At the ML-r²SCAN level, RhHgTeO<sub>6</sub> (C2/c) (temperature: 300 K) shows an isotopically pure κ<sub>ph</sub> of 6 W/mK.
According to ML-r²SCAN, Mo<sub>2</sub>Li<sub>2</sub>Se<sub>3</sub> (Cmmm) has an isotopically pure average lattice thermal conductivity at 300 K (r2SCAN, BTE) of 5 W/mK.
At the ML-r²SCAN level, CaAl3Au3Se2S5 (P21/c) shows an isotopically pure average lattice thermal conductivity at 300 K (r2SCAN, BTE) of 0.9 W/mK.
At the ML-r²SCAN+U level, Li4NiOsO6 (C2) (at 300 K) shows an isotopically pure κ<sub>ph</sub> of 4 W/mK.
According to ML-r²SCAN, Ti<sub>6</sub>Li<sub>2</sub>O<sub>13</sub> (C2/m) (temperature: 300 K) has an isotopically pure κ<sub>ph</sub> of 5 W/mK.
At the ML-r²SCAN level, ZnAsPO6 (C2/c) (at 300 K) shows an isotopically pure κ<sub>ph</sub> of 9 W/mK.
At the ML-r²SCAN level, Ge<sub>3</sub>Zr<sub>3</sub>N<sub>8</sub> (Pmmn) (temperature: 300) shows an isotopically pure average lattice thermal conductivity at 300 K (r2SCAN, BTE) of 13 W/mK.
At the ML-r²SCAN level, SnPtSr<sub>2</sub>O<sub>6</sub> (P2<sub>1</sub>/c) (temperature: 300 K) shows an isotopically pure κ<sub>ph</sub> of 4 W/mK.
At the ML-r²SCAN+rVV10 level, BeZn<sub>2</sub>CdTe<sub>4</sub> (I-42m) (temperature: 300 K) shows an isotopically pure κ<sub>ph</sub> of 8 W/mK.
At the ML-r²SCAN level, BeZnMgTe<sub>3</sub> (I-42d) (temperature: 300) shows an isotopically pure average lattice thermal conductivity at 300 K (r2SCAN, BTE) of 12 W/mK.
According to ML-r²SCAN+rVV10, GdRbS<sub>2</sub> (Cmc2<sub>1</sub>) (temperature: 300 K) has an isotopically pure κ<sub>ph</sub> of 3.0 W/mK.
According to ML-r²SCAN+U, AgCoF3 (C2/m) (at 300 K) has an isotopically pure κ<sub>ph</sub> of 1.6 W/mK.
At the ML-r²SCAN level, Mg3TiO5 (P21/c) (at 300 K) shows an isotopically pure κ<sub>ph</sub> of 6 W/mK.
According to ML-r²SCAN, AlMg<sub>2</sub>CN (R3m) (temperature: 300) has an isotopically pure average lattice thermal conductivity at 300 K (r2SCAN, BTE) of 21 W/mK.
According to ML-r²SCAN, MgBa<sub>2</sub>TeO<sub>6</sub> (Fm-3m) (temperature: 300 K) has an isotopically pure κ<sub>ph</sub> of 8 W/mK.
According to ML-r²SCAN, In<sub>4</sub>S<sub>5</sub> (C2/m) has an isotopically pure average lattice thermal conductivity at 300 K (r2SCAN, BTE) of 1.0 W/mK.
According to ML-r²SCAN+rVV10, HoKO<sub>2</sub> (R-3m) (temperature: 300 K) has an isotopically pure κ<sub>ph</sub> of 10 W/mK.
According to ML-r²SCAN+U, NiAlMnNa<sub>3</sub>O<sub>5</sub> (R3m) (temperature: 300 K) has an isotopically pure κ<sub>ph</sub> of 7 W/mK.
At the ML-r²SCAN level, Bi<sub>2</sub>La<sub>4</sub>S<sub>9</sub> (P-1) shows an isotopically pure average lattice thermal conductivity at 300 K (r2SCAN, BTE) of 1.1 W/mK.
At the ML-r²SCAN level, Mg<sub>2</sub>TeO<sub>5</sub> (Cmcm) shows an isotopically pure average lattice thermal conductivity at 300 K (r2SCAN, BTE) of 7 W/mK.
According to ML-r²SCAN+rVV10, CdTe (P6<sub>4</sub>22) (temperature: 300 K) has an isotopically pure κ<sub>ph</sub> of 1.1 W/mK.
According to ML-r²SCAN, tetragonal ZnLaAlO4 (I4mm, tetragonal) (300 K) has an isotopically pure κ<sub>ph</sub> of 5 W/mK.
According to ML-r²SCAN+rVV10, PbSn<sub>4</sub>Ca<sub>6</sub>O<sub>16</sub> (P2<sub>1</sub>) (temperature: 300) has an isotopically pure average lattice thermal conductivity at 300 K (r2SCAN, BTE) of 3 W/mK.
According to ML-r²SCAN+rVV10, Au<sub>3</sub>InS<sub>6</sub> (I4<sub>1</sub>/amd) (temperature: 300) has an isotopically pure average lattice thermal conductivity at 300 K (r2SCAN, BTE) of 5 W/mK.
According to ML-r²SCAN, Sn<sub>2</sub>Zn<sub>2</sub>As<sub>3</sub>P (C2) (temperature: 300 K) has an isotopically pure κ<sub>ph</sub> of 19 W/mK.
According to ML-r²SCAN+rVV10, AlCuS<sub>2</sub> (I-42d) (temperature: 300 K) has an isotopically pure κ<sub>ph</sub> of 7 W/mK.
At the ML-r²SCAN level, Pb<sub>4</sub>P<sub>6</sub>N<sub>12</sub>S (I-43m) shows an isotopically pure average lattice thermal conductivity at 300 K (r2SCAN, BTE) of 4 W/mK.
According to ML-r²SCAN, LuMoO3 (P6322) has an isotopically pure average lattice thermal conductivity at 300 K (r2SCAN, BTE) of 9 W/mK.
According to ML-r²SCAN+rVV10, Ba8Au4AsBi3 (P63/m) (temperature: 300) has an isotopically pure average lattice thermal conductivity at 300 K (r2SCAN, BTE) of 0.6 W/mK.
According to ML-r²SCAN+rVV10, GaCd<sub>2</sub>NaTe<sub>4</sub> (I-4) (temperature: 300) has an isotopically pure average lattice thermal conductivity at 300 K (r2SCAN, BTE) of 1.3 W/mK.
At the ML-r²SCAN level, Be<sub>7</sub>SrO<sub>8</sub> (P-4m2) (temperature: 300) shows an isotopically pure average lattice thermal conductivity at 300 K (r2SCAN, BTE) of 21 W/mK.
At the ML-r²SCAN+U level, FeTiAsS<sub>3</sub>O<sub>3</sub> (P3) (temperature: 300 K) shows an isotopically pure κ<sub>ph</sub> of 5 W/mK.